Estimated by a model fitted to DFT

rock-salt MgO, Cl_O-Sc_Mg pair | ML-estimated HSE06 | binding energy (positive if they attract) (Cl_O(+1) + Sc_Mg(0) + e⁻ → Cl_O–Sc_Mg(0)) 0.7 eV
C (Fd-3m), Mg on C's site next to Zn on C's site | ML-predicted HSE06 (remark: shallow levels aren't counted) | (+1/0) level measured from the valence band maximum 0.87 eV